Machine-learning estimates, not calculations

C2/m Pt3Si(10-1) on P63/mcm Hf5Si3(10-10) / ML-r2SCAN+rVV10 / W$_{sep}$ 5.16 J/m2
Ni$_{3}$Si(110) [Pm$\bar{3}$m]/PdCoO$_{2}$(01$\bar{1}$2) [R$\bar{3}$m] stack / ML-r2SCAN+rVV10 / W$_{sep}$ 2.8 J/m2
Y$_{4}$C$_{5}$(010) [Pbam]/KLaS$_{2}$(0001) [R$\bar{3}$m] stack / ML-r2SCAN+rVV10 (remark: this method failed a lab check: work of separation) / W$_{sep}$ 0.55 J/m2
CoB(001) [Pnma]/AgCu$_{2}$PS$_{4}$(010) [Pmn2$_{1}$] stack / ML-r2SCAN+rVV10 (remark: this method failed a lab check: work of separation) / W$_{sep}$ 1.82 J/m2
MoO$_{2}$(001) [P4$_{2}$/mnm]/YbIn(100) [Pm$\bar{3}$m] stack / ML-r2SCAN+rVV10 / W$_{sep}$ 2.36 J/m2
Imm2 Cu2GeTe3(121) on P-62m Pd2Si(11-21) / ML-r2SCAN+rVV10 / W$_{sep}$ 1.51 J/m2
SrHg(111) [Pm$\bar{3}$m]/WC(11$\bar{2}$0) [P$\bar{6}$m2] stack / ML-r2SCAN+rVV10 / W$_{sep}$ 2.52 J/m2
YbSi$_{2}$(11$\bar{2}$1) [P6/mmm]/Si(111) [Fd$\bar{3}$m] stack / ML-r2SCAN+rVV10 (remark: this method failed a lab check: work of separation) / W$_{sep}$ 2.32 J/m2